The following values are all machine-learning estimates of the named functional's results, rather than calculations or measurements. Some random noise has been added.

The short answer is that the ML-r2SCAN interfacial segregation energy for TaGe2 on Ge(110) with one Sb atom in place of a host Ge atom at the interface (remark: an idealized interface) is -1.2 eV.
According to ML-r2SCAN, the segregation energy per atom (most stable interface position minus a position inside the semiconductor) for C at a site normally held by Si at the Si(110) face beneath a layer of BaGe6 (remark: an idealized interface) equals -1.0 eV.
The value we adopt for the ML-r2SCAN minimum segregation energy (interface minus semiconductor interior, at the most favourable site) of interstitial Sc located at the Si(001)/LaB6 (relaxed from COD 2104747) boundary (remark: an idealized interface) is -1.6 eV.
For a system consisting of an interface between W and Si(001) containing the Au interstitial (remark: an idealized interface), the ML-r2SCAN energy of segregation (dopant at the optimal interface site minus dopant in the semiconductor) is -3.1 eV.
